# ML estimates for known or invented materials (not calculations)

Q: What does ML-r2SCAN with HSE06 band edges give for Sb on the Te site in orthorhombic CdCu$_{2}$SiTe$_{2}$S$_{2}$ (space group No. 42) (remark: further charges may be stable)?
A: The (0/-) thermodynamic transition level above the valence band edge is 0.5 eV.

Task: estimate the ML-HSE06 result for SiO$_{2}$-MgO glass (molar ratio 71:29) (remark: a learned potential made the glass).
Answer: estimated band gap E$_{g}$ including band-tail states 5.6 eV

Task: estimate the ML-r2SCAN+rVV10 result for tetragonal Bi$_{29}$Zn$_{7}$Mg$_{7}$Ca$_{14}$ (space group No. 107).
Answer: estimated band gap E$_{g}$ 0.0 eV

Task: estimate the ML-r2SCAN with HSE06 band edges result for an InP$_{3}$ contact to AlN(000-1) (remark: this method failed a lab check).
Answer: electron barrier height 2.1 eV

Q: What does ML-r2SCAN give for Y at infinite dilution in bcc Ta?
A: The heat of solution with respect to the pure elemental solute is 2.1 eV.

Q: What does ML-r2SCAN+U give for triclinic Ag$_{5}$Fe$_{4}$V$_{12}$Y$_{2}$Ba$_{6}$O$_{48}$ (space group No. 1)?
A: The modulus of rigidity is 31 GPa.

Task: estimate the ML-r2SCAN result for MoRh3 on β-Ga2O3(-201).
Answer: interfacial energy 2.2 J/m2

Q: What does ML-HSE06 give for BiGe(CN)8·4H2O (space group P4/nmm)?
A: The estimated band gap E$_{g}$ is 3.3 eV.

Task: estimate the ML-r2SCAN+rVV10 result for Ga(010) on Zr-ended SrZrO$_{3}$(101) (remark: this method failed a lab check).
Answer: separation work 1.0 J/m2

Q: What does ML-r2SCAN with HSE06's shift give for Se$_{49}$S$_{38}$Ge$_{13}$ glass (remark: a learned potential made the glass; this method failed a lab check)?
A: The estimated E$_{g}$ (Tauc) is 1.9 eV.

Task: estimate the ML-r2SCAN+rVV10 with HSE06 band edges result for the monoclinic TaSe$_{3}$(001)/cubic PbSe(110) interface (remark: this method failed a lab check).
Answer: electron barrier height 0.4 eV

Task: estimate the ML-r2SCAN result for a (112)-oriented surface of tetragonal Rh$_{5}$Ge$_{2}$B (space group No. 140).
Answer: workfunction 4.6 eV

Task: estimate the ML model of a dielectric-dependent hybrid+SOC result for KNbO$_{3}$/LaY$_{0.25}$Sc$_{0.75}$O$_{3}$, (001) orientation, at the in-plane lattice constant of LaScO$_{3}$ (remark: this method failed a lab check).
Answer: VBO (KNbO$_{3}$ − LaSc$_{0.75}$Y$_{0.25}$O$_{3}$) 0.3 eV

Q: What does an ML model of a dielectric-dependent hybrid+SOC give for NaSbO$_{3}$/BaTi$_{0.75}$Sn$_{0.25}$O$_{3}$, (001) orientation, at the in-plane lattice constant of Ba$_{0.5}$Pb$_{0.5}$TiO$_{3}$ (remark: this method failed a lab check)?
A: The VBO (NaSbO$_{3}$ − BaSn$_{0.25}$Ti$_{0.75}$O$_{3}$) is -0.6 eV.

Task: estimate the ML-r2SCAN+rVV10 result for ZrO$_{2}$-SiO$_{2}$-La$_{2}$O$_{3}$ glass (molar ratio 74.2:18.3:7.5) (remark: a learned potential made the glass).
Answer: Young's modulus of elasticity 116 GPa

Task: estimate the ML-r2SCAN result for the neutral Ge vacancy in rhombohedral Cu$_{2}$Pt$_{2}$Ge (space group No. 166) (under germanium-rich conditions).
Answer: E$_{f}$ 1.3 eV

Task: estimate the ML-BEEF-vdW, on RPBE's structures result for a (131)-oriented Hf2TcSi6 surface (space group C222, orthorhombic).
Answer: H adsorption energy (BEEF-vdW) -0.3 eV

Q: What does ML-r2SCAN+rVV10 give for K2Cd3Bi2Cl14 (space group C2/m)?
A: The electron effective mass m* is 1.4 m0.

Q: What does ML-r2SCAN+rVV10 on a learned potential's paths give for diffusion of interstitial Be in cubic Be$_{3}$HgTe$_{4}$ (space group No. 215) (ion charge: 2, path: the easiest)?
A: The diffusion barrier is 0.6 eV.

Q: What does an ML model of a dielectric-dependent hybrid+SOC give for Pb$_{0.5}$Sr$_{0.5}$TiO$_{3}$/YInO$_{3}$, (001) orientation, at the in-plane lattice constant of YScO$_{3}$ (remark: this method failed a lab check)?
A: The CBO (YInO$_{3}$ − Sr$_{0.5}$Pb$_{0.5}$TiO$_{3}$) is 1.5 eV.

Task: estimate the ML-r2SCAN result for monoclinic CuGdKO$_{3}$ (space group No. 12).
Answer: E$_{f}$ -2.2 eV/atom

Task: estimate the ML-r2SCAN+rVV10 result for amorphous Zr95Si5 oxynitride with 50% N (remark: a learned potential made the glass).
Answer: formation energy -2.6 eV/atom

Q: What does ML-r2SCAN+rVV10 with HSE06 band edges give for 1L α-In$_{2}$Se$_{3}$ (tetrahedral In down) in contact with Al(100) (remark: this method failed a lab check)?
A: The electron barrier height is 0.3 eV.

Task: estimate the ML-PBEsol result for a (10-2)-oriented surface of monoclinic Ir$_{6}$Zn$_{3}$Mg$_{2}$Y$_{4}$ (space group No. 12).
Answer: surface energy σ 1.5 J/m2